Surrogate-model predictions

estimated r²SCAN+rVV10 predicts that I4/mmm Y2BiO2(001)/I4_1/a strontium molybdate (001) (remark: this method failed a lab check: work of separation) has a work of separation of 2 J/m2. estimated r²SCAN+rVV10 gives a film of rhodium(111) on Ta-terminated tantalum nitride (10−11) (tungsten carbide structure) (remark: this method has passed no lab check, and failed one on pairs that react) a work of separation of 5.2 J/m2. estimated r²SCAN+rVV10 predicts that Fm-3m silver(100)/Cmcm Pd3Te2(010) has a work of separation of 1.8 J/m2. estimated r²SCAN+rVV10 gives P63/mcm Hf5Ge3(10-10) on P-4m2 CdZnTe2(100) [zincblende (110)] (remark: this method failed a lab check: work of separation) a work of separation of 1.9 J/m2. estimated r²SCAN+rVV10 gives Pnma diniobium carbide (100)/Pnnm nickel diantimonide (101) a work of separation of 2.5 J/m2. estimated r²SCAN+rVV10 gives Pm-3m ruthenium aluminide (100)/I4/mcm pentavanadium trisilicide (100) a work of separation of 6 J/m2. estimated r²SCAN+rVV10 gives R-3m PdCoO2(01-15)/Ibam Ba2ZnBi2(010) (remark: this method failed a lab check: work of separation) a work of separation of 1.9 J/m2. estimated r²SCAN+rVV10 predicts that Pm-3m PrCd(110)/I4/mcm pentatungsten trisilicide (110) has a work of separation of 2.8 J/m2.